{"formula": "Ba5Y5Te2Au8", "sg": "P42/mnm", "xc": "ML-DFT-r2SCAN", "interband contribution to ε2 at 5 eV": 6.38}
{"formula": "trigonal Cu5Sc4Ca", "sg": "P321, No. 150", "xc": "ML-DFT-r2SCAN", "interband contribution to ε2 at 5 eV": 7.25}
{"formula": "Mg2Rh2Ge", "sg": "P4/mbm", "xc": "ML-DFT-r2SCAN", "interband contribution to ε2 at 5 eV": 7.59}
{"formula": "tetragonal RhCu3Hf23Y7", "sg": "I41/amd, No. 141", "xc": "ML-DFT-r2SCAN", "interband contribution to ε2 at 5 eV": 7.14}
{"formula": "rhombohedral GaMg3Ca2", "sg": "R-3m, No. 166", "xc": "ML-DFT-r2SCAN", "interband contribution to ε2 at 5 eV": 3.20}
{"formula": "Mg14Sc6Al3Ga10Au3", "sg": "P4mm", "xc": "ML-DFT-r2SCAN", "interband contribution to ε2 at 5 eV": 5.27}
{"formula": "Cu3Si2", "sg": "Fmmm", "xc": "ML-DFT-r2SCAN", "interband contribution to ε2 at 5 eV": 7.88}
{"formula": "trigonal Ru10Sn2GaNb5", "sg": "P3m1, No. 156", "xc": "ML-DFT-r2SCAN", "interband contribution to ε2 at 5 eV": 13.3}
{"formula": "tetragonal Pt2SnCo2GaMg2", "sg": "I4/m, No. 87", "xc": "ML-DFT-r2SCAN", "interband contribution to ε2 at 5 eV": 7.82}
{"formula": "tetragonal ZnAu2La5", "sg": "I4/mcm, No. 140", "xc": "ML-DFT-r2SCAN", "interband contribution to ε2 at 5 eV": 5.93}
{"formula": "trigonal Ga9ON7", "sg": "P3m1, No. 156", "xc": "ML-DFT-r2SCAN", "interband contribution to ε2 at 5 eV": 6.02}
{"formula": "monoclinic Ga5ZnTa14Ca2", "sg": "Cm, No. 8", "xc": "ML-DFT-r2SCAN", "interband contribution to ε2 at 5 eV": 10.1}